Approximate values from a learned model.

ML-r²SCAN+U run on (0001) Ag2 Ba1 O8 Pt1 V2 surface (P-3), from the bulk band edges finished: ionization energy = 4.7 eV
ML-hybrid DFT (HSE06) run on (11-22) Al1 O6 Sb1 Th1 surface (P312), from the bulk band edges finished: ionization energy = 8.2 eV
ML-DFT (r2SCAN) run on (010) F3 N1 surface (P21/m), from the bulk band edges finished: ionization energy = 9.2 eV
ML-r²SCAN+U run on MnHfTa2O8 (Cmmm), (010) surface, from the bulk band edges finished: ionization energy = 6.4 eV
ML-DFT (r2SCAN) run on (111) Li2 O4 S1 surface (Fddd), from the bulk band edges finished: ionization energy = 6.6 eV
ML-DFT (r2SCAN) run on (100) F1 Li1 O4 Se1 Zn1 surface (Pnma), from the bulk band edges finished: ionization energy = 8.4 eV
ML-hybrid DFT (HSE06) run on (110) Cd1 O2 Zn1 surface (I-42d), from the bulk band edges finished: ionization energy = 6.5 eV
ML-hybrid DFT (HSE06) run on (10-10) Br2 Zn1 surface (P-3m1), from the bulk band edges finished: ionization energy = 8.0 eV
ML-DFT (r2SCAN) run on LiGa2AsSe2 (I-4m2), (110) surface, from the bulk band edges finished: ionization energy = 5.6 eV
ML-r²SCAN+U run on (001) Cu3 Mn2 O7 surface (Cmc21), from the bulk band edges finished: ionization energy = 6.1 eV
ML-hybrid DFT (HSE06) run on B3(NO3)2(N3) (Cmc21), (010) surface, from the bulk band edges finished: ionization energy = 8.5 eV
ML-DFT (r2SCAN) run on (111) Be1 Na2 O2 surface (Fmmm), from the bulk band edges finished: ionization energy = 3.8 eV
ML-hybrid DFT (HSE06) run on SrScCrO4 (I4mm), (110) surface, from the bulk band edges finished: ionization energy = 5.8 eV
ML-DFT (r2SCAN) run on (10-1) As1 Bi1 O12 Sr1 V3 surface (P21), from the bulk band edges finished: ionization energy = 6.8 eV
ML-hybrid DFT (HSE06) run on (0001) Ga2 In1 Se4 surface (P-3m1), from the bulk band edges finished: ionization energy = 5.4 eV
ML-DFT (r2SCAN) run on (001) Ag1 O48 Si23 surface (P1), from the bulk band edges finished: ionization energy = 7.6 eV